Machine-learning estimates, not calculations

estimated r2SCAN+rVV10 run on tetragonal indium(001)/cubic carbon(100) interface (remark: this method failed a lab check: work of separation) finished: work of separation = 3.1 J/m²